Values estimated by a neural network (not simulated directly):

## Fddd RuGa2(111) on I-42d CuGaS2(110)
ML-r²SCAN+rVV10 with HSE06 band edges results
valence offset (film less substrate): 1.2 eV

## Fm-3m CdF2(111) on I-42m Zr3GeO8(103)
ML-r²SCAN+rVV10 with HSE06 band edges results
valence offset (film less substrate): -1.8 eV

## CdSnAs₂(110) (I4̄2d)/CuScS₂(112̄0) (P3m1) heterointerface
ML-r²SCAN+rVV10 with HSE06 band edges results
valence offset (film less substrate): 0.4 eV

## P42/mnm FeF2(110) on F-43m CdTe(110)
ML-r²SCAN+rVV10 with HSE06 band edges results
valence offset (film less substrate): -0.5 eV

## InVO₄(001) (Cmcm)/MgAl₂O₄(100) (Fd3̄m) heterointerface
ML-r²SCAN+rVV10 with HSE06 band edges results
valence offset (film less substrate): 0.0 eV

## SrZn₂As₂(0001) (P3̄m1)/Rb₂HgO₂(001) (I4/mmm) heterointerface
ML-r²SCAN+rVV10 with HSE06 band edges results
valence offset (film less substrate): 1.1 eV

## La₂TiO₅(001) (Pnma)/Al₂O₃(011̄2) (R3̄c) heterointerface, coincidence cell 2
ML-r²SCAN+rVV10 with HSE06 band edges results
valence offset (film less substrate): 0.3 eV

## Cs₂PbCl₆(111) (Fm3̄m)/KO(111) (Cmce) heterointerface
ML-r²SCAN+rVV10 with HSE06 band edges results
valence offset (film less substrate): -1.5 eV

## CsF(100) (Fm3̄m)/GeTe(112̄0) (R3m) heterointerface, coincidence cell 2
ML-r²SCAN+rVV10 with HSE06 band edges results
valence offset (film less substrate): -2.3 eV

## Na₃OCl(100) (Pm3̄m)/MoO₃(100) (Pnma) heterointerface
ML-r²SCAN+rVV10 with HSE06 band edges results
valence offset (film less substrate): 1.9 eV

## P63/mmc WSe2(0001) on C2/m As2Te3(100)
ML-r²SCAN+rVV10 with HSE06 band edges results
valence offset (film less substrate): -0.2 eV

## Zr₃GeO₈(001) (I4̄2m)/YOF(0001) (R3̄m) heterointerface
ML-r²SCAN+rVV10 with HSE06 band edges results
valence offset (film less substrate): -0.5 eV

## Mg₂SiO₄(101) (Pnma)/CuRhO₂(011̄2) (R3̄m) heterointerface
ML-r²SCAN+rVV10 with HSE06 band edges results
valence offset (film less substrate): -1.9 eV

## BN(0001) (P6₃/mmc)/Mg₂NF(001) (I4₁/amd) heterointerface
ML-r²SCAN+rVV10 with HSE06 band edges results
valence offset (film less substrate): -2.0 eV

## KMgH₃(110) (Pm3̄m)/CuGaS₂(101) (I4̄2d) heterointerface
ML-r²SCAN+rVV10 with HSE06 band edges results
valence offset (film less substrate): -1.5 eV

## P4/nmm SmSF(001) on Pm-3m Mg3NF3(100)
ML-r²SCAN+rVV10 with HSE06 band edges results
remark: 4f levels left out
valence offset (film less substrate): -0.3 eV

## Mg₂SiO₄(101) (Pnma)/Ag₂SeO₄(011) (Fddd) heterointerface
ML-r²SCAN+rVV10 with HSE06 band edges results
valence offset (film less substrate): -0.6 eV

## Pnma GeS(100) on F-43m BP(110)
ML-r²SCAN+rVV10 with HSE06 band edges results
valence offset (film less substrate): 0.0 eV

## SrO(100) (Fm3̄m)/ZnGeN₂(010) (Pna2₁) heterointerface
ML-r²SCAN+rVV10 with HSE06 band edges results
valence offset (film less substrate): -1.1 eV

## CaTiO₃(001) (Pnma)/YNiSb(110) (F4̄3m) heterointerface
ML-r²SCAN+rVV10 with HSE06 band edges results
valence offset (film less substrate): -3.8 eV

## CdS(110) (F4̄3m)/Ba₂PdF₆(100) (Cmce) heterointerface, coincidence cell 2
ML-r²SCAN+rVV10 with HSE06 band edges results
valence offset (film less substrate): 1.7 eV

## Y₂SiO₅(101̄) (C2/c)/Sb₂Se₃(100) (Pnma) heterointerface
ML-r²SCAN+rVV10 with HSE06 band edges results
valence offset (film less substrate): -2.5 eV

## LiBr(110) (Fm3̄m)/BaSrTi₂O₆(110) (I4mm) [perovskite (100)] heterointerface, coincidence cell 2
ML-r²SCAN+rVV10 with HSE06 band edges results
valence offset (film less substrate): 0.9 eV

## R3m MoS2(0001) on Fd-3m C(111), fit 3
ML-r²SCAN+rVV10 with HSE06 band edges results
valence offset (film less substrate): 1.2 eV

## KCl(100) (Fm3̄m)/AlP(110) (F4̄3m) heterointerface, coincidence cell 2
ML-r²SCAN+rVV10 with HSE06 band edges results
valence offset (film less substrate): -2.7 eV

## V₂O₅(001) (P2₁/m)/FeSe₂(010) (Pnnm) heterointerface
ML-r²SCAN+rVV10 with HSE06 band edges results
valence offset (film less substrate): -1.9 eV

## Na₂S(111) (Fm3̄m)/TiPdSn(100) (F4̄3m) heterointerface
ML-r²SCAN+rVV10 with HSE06 band edges results
valence offset (film less substrate): -2.5 eV

## I-42d AgInS2(110) on Fd-3m Si(110), fit 2
ML-r²SCAN+rVV10 with HSE06 band edges results
valence offset (film less substrate): -0.9 eV

## GaN(110) (F4̄3m)/KPrO₂(101̄4) (R3̄m) heterointerface
ML-r²SCAN+rVV10 with HSE06 band edges results
remark: 4f levels left out
valence offset (film less substrate): 1.1 eV

## Fm-3m LiI(100) on R-3 TiNb3O6(10-11)
ML-r²SCAN+rVV10 with HSE06 band edges results
valence offset (film less substrate): -1.0 eV

## AlF₃(112̄0) (R3̄c)/La₂Zr₂O₇(110) (Fd3̄m) heterointerface
ML-r²SCAN+rVV10 with HSE06 band edges results
valence offset (film less substrate): -4.5 eV

## P-3m1 Hf2N2S(0001) on P-4m2 AlInAs2(100) [zincblende (110)], fit 4
ML-r²SCAN+rVV10 with HSE06 band edges results
valence offset (film less substrate): -1.0 eV